# Properties predicted by machine learning (not calculations)

Crystal  Symmetry  Case  Method  Result
Mn2Pt4Si3W9  Ibam  (1 1 0) surface  an ML model of the study of adsorption in HSE06 (starting from r2SCAN+rVV10's structures)  adsorption energy of S by HSE06 -2.53 eV
Pt3Sr2Zn  P63/mmc  (0001) surface  ML-RPBE  adsorption energy of CO by RPBE -2.07 eV